# ML estimates for known or invented materials

formula	space group	system	theory	remark	(0/−) charge transition level above the VBM [eV]
germanium(IV) selenide	Fdd2, no. 43	point defect Se_Ge	ML-r2SCAN+rVV10 with HSE06 band edges	further charges may be stable	1.74
strontium trisulfide	P-42_1m, no. 113	point defect Cl_S	ML-DFT-HSE06	further charges may be stable	1.21